BaFe2Pd3 [P6/mmm] was studied in ML-DFT (r2SCAN), where its J$_s$ equals 0.597 T. Mg$_5$Fe$_2$O$_8$ [R3m] was studied in ML-r2SCAN+U, where its estimated min. direct gap equals 2.24 eV. Ba$_2$SrZn$_6$P$_6$Se$_8$O$_{16}$ [Imm2] was studied in ML-r2SCAN+U, where its F$_{vib}$ including zero-point energy at 298 K equals 26 meV per atom. Within ML-DFT (r2SCAN), Ag$_2$Zn$_3$F$_8$ [C2/m] is found to have an electron polaron mass of 1.04 m_0. In3RuAl3Si2 [P-62m] was studied in ML-DFT (r2SCAN), where its reflectance at a wavelength of 450 nm equals 62.8 %. CaBr$_2$ [P4/n] was studied in ML-hybrid DFT (HSE06), where its bandgap calculated with spin–orbit coupling (SOC) equals 5.70 eV. Within ML-DFT (r2SCAN), Rh4Sb3As [Pm] is found to have a spin-orbit-corrected cohesive energy E$_{coh}$ of 4.43 eV per atom. Within ML-r2SCAN+rVV10, Cu$_5$Te$_2$F [I-4c2] is found to have an atomization energy per atom of 3.57 eV per atom. a-Sr$_{0.55}$Ga$_{0.25}$Ti$_{0.2}$O$_{1.33}$ was studied in ML-r2SCAN with HSE06's shift (remark: a learned potential made the glass; this method failed a lab check), where its refractive index at a wavelength of 633 nm equals 1.867. Ag$_2$In$_2$Te$_3$S [C2] was studied in ML-r2SCAN+rVV10 shifted to the HSE06 gap, where its RI at 589 nm equals 3.31. Li$_4$PbBi$_3$ [I4/mmm] was studied in ML-DFT (r2SCAN), where its absorption cross section per unit volume of a small sphere in water from 400 to 700 nm equals 28.4 μm²/μm³. CsBi$_2$Cl$_7$ [Pmc2$_1$] was studied in ML-r2SCAN+rVV10, where its bandgap calculated with spin–orbit coupling (SOC) equals 2.22 eV. Within ML-DFT (r2SCAN), SrCaNF [Fd-3m] is found to have a valence-band density-of-states effective mass of 22.5 m_0. N$_5$Pd [P2$_1$/m] was studied in ML-DFT (r2SCAN), where its spectral width of the indefinite-permittivity range equals 0.383 eV. Cs$_2$NaLuLi$_2$V$_8$Si$_{14}$O$_{46}$ [P1] was studied in ML-r2SCAN+U+rVV10, where its elastic modulus (E) equals 91 GPa. Within ML-DFT (r2SCAN), Bi$_2$AlAsS$_4$ [P1] is found to have a gap to the next-higher conduction band of 0.64 eV.